Estimates, from a fitted model

Table. ML-estimated volume per atom [Å³].
HfZrIr: 19.58
Cs$_3$ScF$_6$: 22.1
KAg$_2$ (Fd$\bar{3}$m, no. 227): 24.8
Ni$_2$GeS$_4$: 16.72
MnC6O4F8: 13.92
Hg$_3$Se$_9$V$_2$: 25.8
CeMgMn: 23.5
Ba$_2$Ta$_6$Si$_2$W$_2$O$_{25}$: 13.39
KZnAs3O9: 14.31
Li$_2$CdN$_{12}$: 12.82
Y$_4$FeSb$_2$Se$_{10}$: 24.5
EuH10PSe3O5: 12.51
YbNi3N: 11.81
Gd$_3$Cu$_4$Si$_4$: 17.08
HoAs$_2$: 21.2
NaPr$_2$MnO$_6$: 12.45